1. Ag2ZnSnSeS3 (space group Cm): ML-DFT-r2SCAN isotope-pure κph at T = 300 K, averaged over directions (BTE, r2SCAN) 0.93 W m-1 K-1
2. orthorhombic FeGa₃U₂O₁₂ (space group P2₁2₁2₁): ML-DFT-r2SCAN isotope-pure κph at T = 300 K, averaged over directions (BTE, r2SCAN) 3.3 W m-1 K-1